{"compound": "amorphous Al23Sb8Te46Se23", "method": "ML-r2SCAN with HSE06's shift", "remark": "a learned potential made the glass; this method failed a lab check", "predicted Tauc gap energy E_T [eV]": 1.01}
{"compound": "Zn₂TiF₆", "space_group": "P4₂/mnm, No. 136", "system": "(201)-oriented surface", "method": "ML-r2SCAN+U", "surface energy per unit area [J/m2]": 0.54}
{"compound": "Au2Bi on Ge(110)", "method": "ML-r2SCAN", "interface energy [J/m2]": 0.45}
{"compound": "lanthanum zirconate", "space_group": "Fd3̄m, No. 227", "system": "Ni_La, defect formation energy minimized over growth conditions", "method": "ML-r2SCAN with HSE06 band edges", "remark": "further charges may be stable", "formation energy with the Fermi level at midgap [eV]": 0.82}
{"compound": "In0.375Ga0.625P/AlAs0.9375P0.0625 on AlP(001)", "method": "ML-HSE06 + spin-orbit coupling", "remark": "this method failed a lab check", "valence band step from AlAs₀.₉₃₇₅P₀.₀₆₂₅ to In₀.₃₇₅Ga₀.₆₂₅P [eV]": 0.09}
{"compound": "Rh(001) on an α-MoB-structured WB(112) substrate", "method": "ML-r2SCAN+rVV10", "remark": "this method failed a lab check", "work of separation W_sep [J/m2]": 5.11}
{"compound": "In(101)/1L-PtSe₂ contact", "method": "ML-r2SCAN+rVV10", "work per unit area to rigidly separate the interface [J/m2]": 0.56}
{"compound": "LaTa₃W₂MoS₁₂", "space_group": "Pmc2₁, No. 26", "system": "neutral V_S, S-rich limit", "method": "ML-r2SCAN+rVV10", "formation enthalpy [eV]": 3.30}
{"compound": "R-3m Sr2NI(0001) on P-3m1 AgScSe2(10-10)", "method": "ML-r2SCAN+rVV10", "remark": "this method failed a lab check", "work of separation W_sep [J/m2]": 0.27}
{"compound": "gallium nitride", "space_group": "P6₃mc, No. 186", "system": "Ag_Ga", "method": "ML-r2SCAN with HSE06 band edges", "remark": "further charges may be stable", "(0/−) defect level above the top of the valence band [eV]": 1.59}
{"compound": "K₂Ag₂GeO₄", "space_group": "P1̄, No. 2", "system": "(010)-oriented surface, from the bulk band edges", "method": "ML-r2SCAN", "ionization potential [eV]": 3.90}
{"compound": "pyrite-type platinum diarsenide", "system": "C_As", "method": "ML-DD-RSH-CAM", "remark": "further charges may be stable", "(0/−) defect level above the top of the valence band [eV]": 0.01}
{"compound": "Nb₆VMo", "space_group": "I4/mmm, No. 139", "system": "(103)-oriented surface", "method": "ML-r2SCAN", "surface energy per unit area [J/m2]": 2.55}
{"compound": "Ti₅Ga₃Al", "space_group": "P6₃/mcm, No. 193", "system": "migration of the Ti interstitial, path: the easiest", "method": "ML-r2SCAN on a learned potential's paths", "diffusion barrier [eV]": 0.30}
{"compound": "MgSiAs2", "space_group": "I-42d", "system": "(001) surface, from the bulk band edges", "method": "ML-r2SCAN", "ionization potential [eV]": 5.59}
{"compound": "amorphous Al75P18Ti7 oxide", "method": "ML-r2SCAN+rVV10", "remark": "a learned potential made the glass", "dens. [g/cc]": 3.05}